W with H in solid solution (400 K)
functional: ML-r2SCAN meta-GGA
Gibbs free energy of grain boundary segregation: -1.47 eV

Br solute in hcp Co at 800 K
functional: ML-r2SCAN meta-GGA
Gibbs free energy of grain boundary segregation: -1.09 eV

Ta in Al at 700 K
functional: ML-r2SCAN meta-GGA
Gibbs free energy of grain boundary segregation: -0.31 eV

Ru with O in solid solution (500 K)
functional: ML-r2SCAN meta-GGA
Gibbs free energy of grain boundary segregation: -1.48 eV

Ti with Ru in solid solution (600 K)
functional: ML-r2SCAN meta-GGA
Gibbs free energy of grain boundary segregation: -0.54 eV

Al with Tl in solid solution (550 K)
functional: ML-r2SCAN meta-GGA
Gibbs free energy of grain boundary segregation: -0.76 eV

Ti with Ba in solid solution (450 K)
functional: ML-r2SCAN meta-GGA
Gibbs free energy of grain boundary segregation: -0.65 eV

Bi in Rh at 550 K
functional: ML-r2SCAN meta-GGA
Gibbs free energy of grain boundary segregation: -0.94 eV